Estimates for ideal, clean interfaces

{"formula": "InP (110) (F4̄3m)/ScAlO₃ (001) (Pnma)", "xc": "estimated r2SCAN+rVV10", "work of separation [J/m²]": 0.77}